crystal & symmetry & system & theory & result \\
\hline
LiN$_2$W & No. 194 & (10-12) face & ML-RPBE & S adsorption energy (RPBE) -1.37 eV \\
Er$_3$S$_2$Si & No. 71 & (103) face & an ML model of the study of adsorption in HSE06 (starting from r2SCAN's structures) & adsorption energy E$_{ads}$ of NH$_3$ calculated with the HSE06 hybrid functional -0.79 eV \\
KN$_5$Ti$_4$ & No. 166 & (10-110) face & an ML model of the study of adsorption in HSE06+D4 (starting from r2SCAN's structures) & CO adsorption energy (HSE06+D4) -1.26 eV \\
Ag$_3$Ge$_2$Si & No. 14 & (100) face & ML-r²SCAN & ΔE_H* (r2SCAN) 0.05 eV \\